Rough figures, taken from calculations and perturbed at random

When a nearest-neighbor pair of a vacancy on the C site and Ti substituting for Si in 4H-SiC (P63mc) is calculated with approximate HSE06, the binding energy (positive if they attract) (Ti_Si(0) + v_C(-2) → Ti_Si–v_C(-2)) is 3.31 eV.
We ran approximate HSE06 on a nearest-neighbor pair of a missing aluminum atom and nitrogen at an oxygen site in θ-Al2O3 (C2/m) (remark: N_O–v_Al(+2) can rearrange into a lower defect; N_O–v_Al can rearrange into a lower defect; the host may rearrange around v_Al(+1)) and found that its pair binding energy at total charge +2 is 5.4 eV.
We ran approximate HSE06 on the nearest-neighbour configuration of the Ga interstitial and C at a site normally held by N in wurtzite GaN and found that its binding energy (positive if they attract) (C_N(-1) + Ga_i(+1) → C_N–Ga_i(0)) is 1.07 eV.
We ran approximate HSE06 on a single F atom replacing O in the first coordination shell of a single H interstitial in polar orthorhombic HfO2 (Pca21) and found that its binding energy (positive if they attract) (between neutral defects) is 3.77 eV.